Surrogate-model predictions

According to surrogate r2SCAN+rVV10, an IrGe4(0001) [P3121]/6H SiC(0001)B stack (remark: this method failed a lab check: work of separation) has a work of separation of 3 J m⁻².